Approximate values from a learned model for materials that may not exist:

Crystal, Space group, Case, Functional, Remark, Result
a-Si-Al-O (cation ratio Si:Al = 81:19), -, -, ML-HSE, a learned potential made the glass, predicted band gap including tail states 6.12 eV
CaTaPt₁₄, No. 123, -, ML-r²SCAN, -, Drude plasma frequency 4.18 eV
Mg35Pd31Pt, Pmma, (100) surface, ML-r²SCAN, -, work function 4.14 eV
Rh₂Ga₂Ge, No. 164, (011̄1) facet, ML-RPBE, -, energy of nitrogen adsorption with the revised Perdew–Burke–Ernzerhof (RPBE) functional 1.19 eV
W(110) on ZnAl2O4(001) (spinel structure), -, -, ML-r²SCAN+rVV10 with HSE06 band edges, -, electron injection barrier 2.36 eV
"strontium hafnate/KTa₀.₂₅Nb₀.₇₅O₃, coherently strained to (001)-oriented AgNbO₃", -, -, an ML model of a dielectric-dependent hybrid with spin–orbit coupling, this method failed a lab check, ΔE_c (KTa₀.₂₅Nb₀.₇₅O₃ relative to SrHfO₃) -3.01 eV
BaCaZn₂Sn₄Au₂, No. 123, -, ML-r²SCAN, -, Drude plasma frequency 4.44 eV
amorphous niobium hafnium lead bismuth oxide (Nb₀.₅₅Hf₀.₂₁Pb₀.₁₄Bi₀.₁O₂.₀₈₅), -, -, ML-r²SCAN+rVV10, a learned potential made the glass, mass density (ρ) 6.25 g/cm3
crystalline Ru₃W/amorphous zirconia interface, -, -, ML-r²SCAN, a learned potential made the glass; this method failed a lab check, EWF 4.28 eV
TiCrC₂, No. 123, -, ML-r²SCAN, -, bulk modulus 276 GPa
NaGaCr₂O₈, No. 194, "(101̄2) facet, from the bulk band edges", ML-HSE, -, E_vac − E_VBM 9.18 eV
"largely disordered TaPt/amorphous zirconia interface, with 4.5 O/nm² at the interface", -, -, ML-r²SCAN, a learned potential made the glass; this method failed a lab check, EWF 4.23 eV
LiSrPrTeO₆, No. 8, "(100) facet, from the bulk band edges", ML-r²SCAN+rVV10, 4f levels left out, E_vac − E_VBM 6.12 eV
Sr₁₈NiTi₈O₃₆, No. 59, -, ML-r²SCAN, without LO-TO splitting, highest-frequency Γ mode without LO–TO splitting 806 cm⁻¹
LiMn₂InTe₄, No. 121, "interchange of one In atom and one Mn atom, charge: 0", ML-r²SCAN+rVV10, -, ΔE for site exchange of a nearby atom pair 0.29 eV
YCuMgO₃, No. 82, -, ML-r²SCAN, -, static ε_r 13.6
Y₃Sc₃V₄In₆Te₁₄Se₆, No. 2, -, ML-HSE, -, predicted band gap E_g 0.42 eV
Ti₂Ni₉Ga, No. 123, -, ML-r²SCAN, -, modulus of elasticity in shear 102 GPa
Co₆SiSb, No. 123, (100) facet, ML-r²SCAN, -, work function 4.63 eV
Rh5PtAl6, Cmmm, "neutral Pt vacancy, Pt-rich", ML-r²SCAN, -, E_form 1.68 eV
Sc₃InTe₆, No. 36, "Sc(In) center, in the growth limit that most favours this defect", ML-r²SCAN+rVV10 with HSE06 band edges, further charges may be stable, formation energy with the Fermi level at midgap 0.54 eV
Pt₂CuSn, No. 123, -, ML-r²SCAN, without LO-TO splitting, highest-frequency Γ mode without LO–TO splitting 196 cm⁻¹
Sr₈CrNb₁₅O₄₈, No. 1, -, ML-r²SCAN, -, electronic part of the relative permittivity (ε_el) 4.69
YCu₂Al₄, No. 62, -, ML-r²SCAN, -, predicted band gap E_g 0.00 eV